Estimates, from a fitted model

# ML-estimated band gap [eV]
Tl4CuPd2I2Cl8 | 1.38
Pr1.85Gd0.15O3 | 4.39
CsPbI0.65Cl2.35 | 2.51
Cu2Sn0.25Ge0.75Se3 | 0.92
GdLi3S3 | 3.47
Ba3Zn3Te0.75W0.25P2O14 | 4.29
Cs2Ga2O5 | 4.14
Cd2O3 | 2.44
FK3MoO4 | 4.66
KLiS0.75O0.25 (P4/nmm) | 3.81
EuGeKSe4 (P2_1) | 1.38
Ga0.13In1.87Se3 | 1.81
MgHf2Sn2Ga2Se10 | 1.32
Ba4.75ZnCd0.25O6 | 3.72
Ag6PO5Br | 2.08
H10N8S2Sr | 3.56